## triclinic Mn3Fe9C4 (P1)
ML-DFT-r2SCAN results
worst-axis ρ0λ: 28 ×10⁻¹⁶ Ω m²

## tetragonal La2Rh3CuAs4 (P-4m2)
ML-DFT-r2SCAN results
worst-axis ρ0λ: 37 ×10⁻¹⁶ Ω m²

## tetragonal InFe3Te10Pd5 (I-4)
ML-r2SCAN+rVV10 results
worst-axis ρ0λ: 65 ×10⁻¹⁶ Ω m²

## monoclinic Y30Sb2Te25As3 (C2/m)
ML-r2SCAN+rVV10 results
worst-axis ρ0λ: 51 ×10⁻¹⁶ Ω m²